Cr26Co (space group #229) by ML-r2SCAN => Young's modulus of elasticity 250 GPa
NiGa4ZnMn3B3 (space group #74) by ML-r2SCAN => Young's modulus of elasticity 199 GPa
InZnBa2 (space group #225) by ML-r2SCAN => Young's modulus of elasticity 35.4 GPa
Ba2HfAg3Sn4 (space group P-4m2) by ML-r2SCAN+rVV10 => Young's modulus of elasticity 62 GPa
In3La3S8 (space group #166) by ML-r2SCAN+rVV10 => Young's modulus of elasticity 35.7 GPa
Sr2Ag4Sb3Sn (space group #115) by ML-r2SCAN => Young's modulus of elasticity 46.7 GPa
Ga7Al9Zr3Sr2 (space group #26) by ML-r2SCAN => Young's modulus of elasticity 134 GPa
B2O3NH3 (space group P1) by ML-r2SCAN => Young's modulus of elasticity 88 GPa